Surrogate-model predictions for possibly hypothetical materials (not simulated directly).

- Zn(0001) bonded to Sc2O3(110) (bixbyite structure): ML-r2SCAN+rVV10 with HSE06 band edges electron barrier height 2.10 eV